Surrogate-model predictions

Task: estimate the ML-predicted r2SCAN+rVV10 result for Al(100) on top of CuRhO2(01-12) (remark: this method failed a lab check: work of separation).
Answer: work of interfacial separation 2.83 J/m^2

Q: What does ML-predicted r2SCAN+rVV10 give for Im-3m Nb(110) on Pnnm RuP2(101) (remark: this method failed a lab check: work of separation)?
A: The work of interfacial separation is 4.4 J/m^2.

Task: estimate the ML-predicted r2SCAN+rVV10 result for P63/mmc Er(0001) on I4/mcm W2B(211).
Answer: work of interfacial separation 3.95 J/m^2

Task: estimate the ML-predicted r2SCAN+rVV10 result for I4/mcm Mo5Si3(110) on Pm-3m CoAl(110).
Answer: work of interfacial separation 3.98 J/m^2

Q: What does ML-predicted r2SCAN+rVV10 give for Mo3Ga(111) on top of NaYS2(0001) (remark: this method failed a lab check: work of separation)?
A: The work of interfacial separation is 1.21 J/m^2.

Task: estimate the ML-predicted r2SCAN+rVV10 result for TiN(100) on top of TaB2(10-12).
Answer: work of interfacial separation 3.37 J/m^2

Q: What does ML-predicted r2SCAN+rVV10 give for La(111) on MgO(110) (rock salt structure) (remark: this method failed a lab check: a work of adhesion's change between two substrates)?
A: The work of separation (WoS) is 1.96 J/m^2.

Q: What does ML-predicted r2SCAN+rVV10 give for LaCu2(0001) on top of BiF3(010) (remark: this method failed a lab check: work of separation)?
A: The work of interfacial separation is 3.49 J/m^2.